Predictions of a model fitted to DFT for possibly hypothetical materials:

With ML-r²SCAN, we obtain for Mg$_{2}$NiLaSi (P4/mmm, tetragonal) a transverse sound velocity of 3.04 km s⁻¹.